Within ML-r2SCAN meta-GGA, Y3MnAl3Ag2 [P-62m] is found to have an ωp of 2.56 eV. Within ML-r2SCAN meta-GGA, Ba₂Hf₂NbAl₄Zn₂Ge₅ [P2₁/c] is found to have an ωp of 2.75 eV. Within ML-r2SCAN meta-GGA, MgVPd₁₄ [P4/mmm] is found to have an ωp of 3.94 eV. Mg₁₄TiAlGa₂Fe [Amm2] was studied in ML-r2SCAN meta-GGA, where its r2SCAN plasma frequency equals 3.20 eV. Within ML-r2SCAN meta-GGA, CaMgZn [P2₁/c] is found to have an ωp of 3.87 eV. NiTiTe₂ [Im3̄m] was studied in ML-r2SCAN meta-GGA, where its ωp equals 1.31 eV. Within ML-r2SCAN meta-GGA, La₂W₄Ga₃Sb [C2] is found to have an ωp of 2.28 eV. Within ML-r2SCAN meta-GGA, MoMn₂PtN [P4/mmm] is found to have an ωp of 3.76 eV. Within ML-r2SCAN meta-GGA, ZrMn6Ge6 [P6/mmm] is found to have an ωp of 1.96 eV. Within ML-r2SCAN meta-GGA, Sc10Al3Zn2Pd10 [Imm2] is found to have an ωp of 2.83 eV. SrAg₃Al₂ [Cmmm] was studied in ML-r2SCAN meta-GGA, where its ωp equals 5.42 eV. Within ML-r2SCAN, from the Fermi surface, LaRu₂GeSi [I4mm] is found to have a ⟨ωp⟩ of 4.18 eV. Within ML-r2SCAN+rVV10, SmYbSe₃ [Cmcm] is found to have an ωp of 0.50 eV. Ca₄Mg₃Au [P4/mmm] was studied in ML-r2SCAN meta-GGA, where its ωp equals 5.14 eV. Ti₃NbGe₂ [Pm] was studied in ML-r2SCAN meta-GGA, where its ωp equals 2.86 eV. Within ML-r2SCAN meta-GGA, Mg12Zn6Ni5Pd10Ru3 [Cmmm] is found to have an ωp of 3.69 eV.